ML-r²SCAN predicts that rhombohedral Sc3Rh4Nb in No. 166 has an electronic density of states at the Fermi level N(EF) of 0.81 per eV per atom.
ML-r²SCAN predicts that orthorhombic Ni9Mo5As15Rh6 in No. 25 has an electronic density of states at the Fermi level N(EF) of 0.449 per eV per atom.